According to ML-r²SCAN with HSE06 band edges, CdS (0001) contacted by Ni (remark: this method failed a lab check) has an electron barrier of 0.18 eV.
At the ML-r²SCAN with HSE06 band edges level, CdS (10$\bar{1}$0) contacted by Ni$_2$In (remark: this method failed a lab check) shows an electron barrier of 0.26 eV.
According to ML-r²SCAN with HSE06 band edges, O-terminated diamond (001) contacted by Ag$_3$Sn (remark: this method failed a lab check) has an electron barrier of 2.96 eV.
At the ML-r²SCAN with HSE06 band edges level, SiGe (001) contacted by AuZn (remark: this method failed a lab check) shows an electron barrier of 0.84 eV.
According to ML-r²SCAN with HSE06 band edges, c-BN (001) contacted by ScIr$_2$ (remark: this method failed a lab check) has an electron barrier of 3.77 eV.
According to ML-r²SCAN with HSE06 band edges, InGaAs$_2$ (001) contacted by Mo$_3$Ga (remark: this method failed a lab check) has an electron barrier of -0.04 eV.
At the ML-r²SCAN with HSE06 band edges level, Si (111) contacted by Cu$_3$Se$_2$ (remark: this method failed a lab check) shows an electron barrier of 0.52 eV.
According to ML-r²SCAN with HSE06 band edges, AlN (000$\bar{1}$) contacted by YIr$_2$ (remark: this method failed a lab check) has an electron barrier of 1.67 eV.
According to ML-r²SCAN with HSE06 band edges, AlN (0001) contacted by ScSi (remark: this method failed a lab check) has an electron barrier of 2.15 eV.
At the ML-r²SCAN with HSE06 band edges level, ZrNi3 on 6H-SiC(000-1) (remark: this method failed a lab check) shows an electron barrier of 1.13 eV.
At the ML-r²SCAN with HSE06 band edges level, ZnO (000$\bar{1}$) contacted by HfB$_2$ (remark: this method failed a lab check) shows an electron barrier of 0.14 eV.
According to ML-r²SCAN with HSE06 band edges, WP2 on AlGaN2(0001) (remark: this method failed a lab check) has an electron barrier of 1.64 eV.
At the ML-r²SCAN with HSE06 band edges level, O-terminated diamond (001) contacted by W$_5$Si$_3$ (remark: this method failed a lab check) shows an electron barrier of 3.08 eV.
According to ML-r²SCAN with HSE06 band edges, α-Ga$_2$O$_3$ (0001) contacted by HfMo$_2$ (remark: this method failed a lab check) has an electron barrier of 0.22 eV.
At the ML-r²SCAN with HSE06 band edges level, ZnO (0001) contacted by Nb$_3$Pt (remark: this method failed a lab check) shows an electron barrier of -0.68 eV.
At the ML-r²SCAN with HSE06 band edges level, RuO2 on Si(110), with segregated Pt (remark: this method failed a lab check) shows an electron barrier of 0.49 eV.
At the ML-r²SCAN with HSE06 band edges level, GaAs (001) contacted by ZrNi (remark: this method failed a lab check) shows an electron barrier of 0.50 eV.
According to ML-r²SCAN with HSE06 band edges, AlN (0001) contacted by TiSi (remark: this method failed a lab check) has an electron barrier of 2.52 eV.
At the ML-r²SCAN with HSE06 band edges level, ZrNi2Si2 on CdSe(000-1) (remark: this method failed a lab check) shows an electron barrier of 0.16 eV.
At the ML-r²SCAN with HSE06 band edges level, In$_2$AsP (001) contacted by ScCo (remark: this method failed a lab check) shows an electron barrier of -0.27 eV.
At the ML-r²SCAN with HSE06 band edges level, AlP (001) contacted by TiCr$_2$ (remark: this method failed a lab check) shows an electron barrier of 0.60 eV.
According to ML-r²SCAN with HSE06 band edges, InAs (001) contacted by TaRu (remark: this method failed a lab check) has an electron barrier of -0.35 eV.
At the ML-r²SCAN with HSE06 band edges level, 6H-SiC (000$\bar{1}$) contacted by AuGa$_2$ (remark: this method failed a lab check) shows an electron barrier of 2.12 eV.
According to ML-r²SCAN with HSE06 band edges, BAs (110) contacted by Hf$_5$Ga$_3$ (remark: this method failed a lab check) has an electron barrier of 1.31 eV.